formula, symmetry, method, Δn
CuAlTeSe, "I2₁2₁2₁, orthorhombic", "ML-HSE06, of the electrons alone, at long wavelengths", 0.008
Ba2MgCuCr2F14, C2/c, ML-HSE, 0.018
scandium tungsten oxide (ScWO₄), "Cmmm, orthorhombic", ML-HSE, 0.282
La2GaSbO7, Imma, ML-r²SCAN+U and HSE06, 0.028
PbCuF6, P-1, ML-r²SCAN and HSE06, 0.060
AgNbF6, P42/mcm, ML-HSE, 0.020
CaSc3O7, Pnma, ML-HSE, 0.188
Sr2AgN, R3m, ML-r²SCAN, 0.504
Pb₅TeS₄, "P2₁/c, monoclinic", ML-r²SCAN+rVV10 and PBEsol+U, 0.060
gold lanthanum fluoride (AuLaF₆), "P2₁, monoclinic", ML-HSE, 0.093
AgGaO(SeO₄), "C2/c, monoclinic", ML-r²SCAN, 0.099
Hg₃SrN₂F₂, "Cm, monoclinic", ML-HSE, 0.339
InOF₃, "Cm, monoclinic", ML-r²SCAN+U+rVV10 and HSE06, 0.064
LiPa3Tl4HgF24, P-31c, ML-HSE, 0.021
yttrium aluminum scandium oxide (YAlSc₂O₈), "P1, triclinic", ML-HSE, 0.121
tungsten manganese scandium oxide (WMnSc₂O₆), "P2₁/c, monoclinic", ML-HSE, 0.099
Ba₂Sr₂SnGeO₈, "Ibam, orthorhombic", ML-HSE, 0.019
potassium scandium tin oxide (K₂Sc₄SnO₉), "R-3m, rhombohedral", ML-HSE, 0.160
Sn(SeO3)2, P21/c, ML-HSE, 0.122
Ba7SrPb8Se24, P2/m, ML-HSE, 0.167
calcium gadolinium oxide (CaGd₂O₄), "Fd-3m, cubic", ML-r²SCAN and HSE06, 0.003
HfGeO4, P-3, "ML-r²SCAN0, of the electrons alone, at long wavelengths", 0.042
silver zirconium selenide (Ag₄ZrSe₄), "I-42m, tetragonal", ML-HSE, 0.029
Cu2B2SeS3, P-1, ML-HSE, 0.078